GeV2F12 (space group R-3) by ML-r²SCAN+U and HSE06 => electronic dielectric constant 2.46
triclinic Co2CaF12 (space group P-1, triclinic) by ML-r²SCAN+U+rVV10 => bulk modulus K 23.6 GPa
triclinic Mg4Sb2O9 (space group P-1, triclinic) by ML-r2SCAN meta-GGA => bulk modulus K 149 GPa
Y in Ni at 650 K by ML-r2SCAN meta-GGA => segregation free energy at grain boundaries (ΔF_seg) -1.69 eV
Mg2Be2Se3Te (space group C2) by ML-HSE06 with spin-orbit coupling where it matters, averaged at 300 K, over all directions => ⟨mh*⟩ (HSE06) 0.67 mₑ
C14H18N4O12Zn (space group P-1) by ML-HSE06 hybrid DFT => estimated VBM–CBM gap 3.52 eV
cubic GaLa3O (space group Pm-3m, cubic), (111) surface by ML-RPBE => ΔE_N (RPBE) -1.95 eV
hafnium silicon germanium oxide glass (Si/(Hf+Si+Ge) = 0.31, Ge/(Hf+Si+Ge) = 0.22) by ML-r²SCAN+rVV10 (remark: a learned potential made the glass) => gravimetric density 5.78 g cm⁻³
ZnTe(110) covered by WN by ML-r²SCAN with HSE06 band edges (remark: this method failed a lab check) => Schottky barrier to the conduction band 1.00 eV
Rh, isolated Ru solute atom by ML-r2SCAN meta-GGA => solution energy E_sol (elemental solute reference) 0.11 eV
cubic Zn3Nb3C (space group Fd-3m, cubic), (111) surface by ML-r2SCAN meta-GGA => specific surface energy 2.26 J/m2
CuTi2SbO6 (space group P1), O vacancy by ML-HSE06 hybrid DFT (remark: further charges may be stable) => (0/+) thermodynamic transition level above the valence band edge 1.12 eV
cubic Ca (space group Im-3m, cubic), isolated Ru solute atom by ML-r2SCAN meta-GGA => solution energy E_sol (elemental solute reference) 0.87 eV
Sr6Y2Ga4O15 (space group C2), La on Sr's site by ML-HSE06 hybrid DFT (remark: further charges may be stable) => (0/+) thermodynamic transition level above the valence band edge 5.05 eV
zirconium titanium oxide glass (Ti/(Zr+Ti) = 0.25) by ML-r²SCAN with HSE06's shift (remark: a learned potential made the glass; this method failed a lab check) => estimated Tauc optical gap 4.39 eV
tetragonal GaPbSbO4 (space group P42/m, tetragonal) by ML-r2SCAN meta-GGA => estimated VBM–CBM gap 2.38 eV